{"compound": "amorphous W49Si45Sn6 oxide", "method": "ML-r2SCAN+rVV10", "remark": "a learned potential made the glass", "mass per unit volume [g/cc]": 4.23}
{"compound": "amorphous Si82B18 oxynitride with 56% N", "method": "ML-r2SCAN+rVV10", "remark": "a learned potential made the glass", "mass per unit volume [g/cc]": 2.63}
{"compound": "amorphous Mo66Al25B9", "method": "ML-r²SCAN", "remark": "a learned potential made the glass", "mass per unit volume [g/cc]": 7.93}
{"compound": "non-crystalline Si₀.₈₁W₀.₁₂B₀.₀₇O₀.₇₇₅N₀.₈₇₄", "method": "ML-r2SCAN+rVV10", "remark": "a learned potential made the glass", "mass per unit volume [g/cc]": 3.54}
{"compound": "non-crystalline Bi₂₀As₉Sb₁₁Te₆₀", "method": "ML-r2SCAN+rVV10", "remark": "a learned potential made the glass", "mass per unit volume [g/cc]": 6.08}
{"compound": "a-Co₇₆Ta₁₁B₁₃", "method": "ML-r²SCAN", "remark": "a learned potential made the glass", "mass per unit volume [g/cc]": 10.09}
{"compound": "non-crystalline Ti₂₅Si₆Te₆₉", "method": "ML-r2SCAN+rVV10", "remark": "a learned potential made the glass", "mass per unit volume [g/cc]": 5.05}
{"compound": "non-crystalline Co₃₆Ge₃₉Te₂₅", "method": "ML-r2SCAN+rVV10", "remark": "a learned potential made the glass", "mass per unit volume [g/cc]": 6.72}
{"compound": "amorphous P64Sr36 oxide", "method": "ML-r2SCAN+rVV10", "remark": "a learned potential made the glass", "mass per unit volume [g/cc]": 3.40}
{"compound": "amorphous Y30Nb27Al22Hf21 oxide", "method": "ML-r2SCAN+rVV10", "remark": "a learned potential made the glass", "mass per unit volume [g/cc]": 5.71}
{"compound": "non-crystalline 42Ga₂O₃·37Ta₂O₅·21Nb₂O₅", "method": "ML-r2SCAN+rVV10", "remark": "a learned potential made the glass", "mass per unit volume [g/cc]": 5.88}
{"compound": "non-crystalline 78SiO₂·14.6La₂O₃·7.3Lu₂O₃", "method": "ML-r2SCAN+rVV10", "remark": "a learned potential made the glass", "mass per unit volume [g/cc]": 4.19}